Estimates for ideal, clean interfaces

At the surrogate r²SCAN+rVV10 level, trigonal PtSe2 (0001) on tetragonal TaAs (101) shows an ideal work of separation of 0.92 J/m2.

At the surrogate r²SCAN+rVV10 level, tetragonal NbPd3 (112) on B3 AlSb (110) (remark: this method failed a lab check: work of separation) shows an ideal work of separation of 2.17 J/m2.